Machine-learning estimates, not calculations

We ran ML-r2SCAN on Mo_int carrying total charge 0 in fluorite CaF2 and found that its long-range migration barrier is 1.51 eV. When a nearest-neighbor pair of the In vacancy and Ga substituting for In in zinc-blende InP is calculated with ML-predicted HSE06, the pair binding energy at total charge -2 is 0.08 eV. When the Na_Hf-Na_Hf complex in monoclinic HfO2 [P21/c] is calculated with estimated HSE06 (remark: shallow levels aren't counted), the position of the -2/-4 level above the VBM is 1.99 eV. We ran ML-HSE06 on a complex of the Zr_Al substitutional defect and the K_Al substitutional defect at nearest-neighbour separation in wurtzite AlN and found that its neutral complex dissociation energy is 3.83 eV. When the B_In-Ti_In pair in bixbyite In2O3 is calculated with ML-estimated HSE06, the reaction energy gain for B_In(+1) + Ti_In(+1) → B_In–Ti_In(+2) is 0 eV. When Be occupying one Ga site directly beside the As-on-O substitution in monoclinic Ga2O3 is calculated with surrogate HSE06 (remark: shallow levels aren't counted), the ε(+2/0) above the valence band maximum is 2.36 eV. We ran estimated HSE06 on the complex formed by vanadium in an interstitial position and a substitutional strontium impurity at the zinc site in GaInO4Zn [P2/m] (alloy with ordered site occupancy) (remark: shallow levels aren't counted) and found that its (+/0) defect level above the top of the valence band is 2.85 eV. When C_Zr with a neighbouring V_Zr in the -4 charge state in ZrO2 (monoclinic) is calculated with surrogate r2SCAN, the diffusion barrier is 3.55 eV. When the Ag_La-Zr_La pair in hexagonal La2O3 is calculated with ML-predicted HSE06 (remark: shallow levels aren't counted), the ε(+2/+1) referenced to the valence band edge is 0.25 eV. When one O atom in an interstitial position in the first coordination shell of the B-on-Al substitution in corundum (Al2O3) is calculated with ML-predicted HSE06, the fixed-charge binding energy (q = +1) is 1.39 eV. When the In_Mo-O_S complex in 2H-MoS2 [P63/mmc] is calculated with ML-HSE06 (remark: shallow levels aren't counted), the position of the -1/-2 level above the VBM is 0.53 eV. When Cl on the O sublattice adjacent to the Ni-on-Sn substitution in rutile SnO2 is calculated with ML-predicted HSE06 (remark: shallow levels aren't counted), the 0/-1 thermodynamic level (from VBM) is 1.46 eV. When Ti substituting Zn and migrating via a Zn vacancy [-2] in ZnTe [F-43m] (zinc-blende) is calculated with ML-predicted HSE06, the migration energy is 1.45 eV. We ran ML-HSE06 on a complex of hydrogen in an interstitial position and vanadium in an interstitial position in diamond (C) and found that its E_bind for H_{i}[-1] + vanadium_{i}[0] → (H_{i}–vanadium_{i})[-1] (energy cost of separating the pair) is 2.08 eV. When C on O's site next to interstitial Na in quartz-type GeO2 is calculated with ML-estimated HSE06, the pair binding energy for a Fermi level at the host's own trapped hole's level is -1.11 eV. We ran ML-predicted HSE06 on Ag on Si's site next to interstitial O in quartz (SiO2) [P3221] and found that its fixed-charge binding energy (q = -2) is 1.61 eV. When the +3 state of Cl_O bound to a nearest-neighbour O vacancy in bixbyite Sc2O3 is calculated with surrogate r2SCAN, the diffusion barrier is 1.64 eV. When the nearest-neighbour configuration of substitutional N on the O site and one Se atom in place of a host O atom in wurtzite ZnO is calculated with ML-estimated HSE06 (remark: shallow levels aren't counted), the ε(+3/+1) − E_V is 0.48 eV. We ran estimated HSE06 on the Y_Ti-Na_i pair in anatase TiO2 and found that its binding energy (positive if they attract) (Fermi level at the conduction band's bottom) is 0.06 eV. When a Mn_i interstitial beside an Al_Si substitution in beta-Si3N4 is calculated with estimated HSE06 (remark: shallow levels aren't counted), the ε(0/-1) measured down from the conduction band edge is 2 eV. We ran ML-estimated r2SCAN on interstitial Ga atoms with charge 0 in zinc-blende AlAs and found that its migration enthalpy is 1.28 eV. When the Hf_Si-Mo_Zr complex in zircon (ZrSiO4) is calculated with surrogate HSE06, the complex binding energy, Hf_Si(0) + Mo_Zr(-2) → Hf_Si–Mo_Zr(-2) is 0.51 eV. We ran estimated HSE06 on the Si_B-K_i complex in cubic BN and found that its neutral binding energy is 1.87 eV. We ran estimated HSE06 on the nearest-neighbour configuration of the Ag_Ga substitutional defect and a vacancy on the Ga sublattice in zinc-blende GaSb and found that its binding energy in the neutral charge state is 0.7 eV. We ran estimated HSE06 on a complex of a Cl interstitial and a K atom at an interstitial site in diamond-cubic Ge [Fd-3m] and found that its binding energy (positive if they attract) (between neutral defects) is 0.41 eV. We ran ML-r2SCAN on vacancy-mediated W diffusion in GaAs [F-43m] (zinc-blende, on Ga's site, paired with a vacancy of Ga, charge -2) and found that its kinetic barrier to long-range diffusion is 2.19 eV. When Ga occupying one As site as a nearest neighbour of Sn occupying one In site in In0.5Ga0.5As, with In and Ga in alternate (001) planes (the real alloy is mostly random) is calculated with surrogate HSE06 (remark: shallow levels aren't counted), the E(0/-1) − E_VBM is 0.25 eV. We ran ML-HSE06 on the Cu_i defect and the Li interstitial on neighbouring sites in diamond cubic Si [Fd-3m] (remark: shallow levels aren't counted) and found that its E(+2/+1) − E_VBM is 0.6 eV. We ran estimated HSE06 on gallium in place of one boron atom paired with the arsenic vacancy in cubic BAs [F-43m] and found that its binding energy (positive if they attract) (Fermi level at the conduction band's bottom) is 1.58 eV. We ran surrogate HSE06 on mobile interstitial B in the +1 charge state in rock-salt MgO and found that its migration barrier is 2.01 eV. We ran ML-estimated HSE06 on Be at an interstitial site with the Co interstitial as its nearest neighbour in SiGe, ordered as zinc blende (the real alloy is random) and found that its binding energy (attraction positive) for Be_i(0) + Co_i(+1) → Be_i–Co_i(+1) is 0.45 eV. We ran ML-estimated r2SCAN on S interstitial in charge state +2 in GaP [F-43m] (zinc-blende) and found that its long-range migration barrier is 1.43 eV.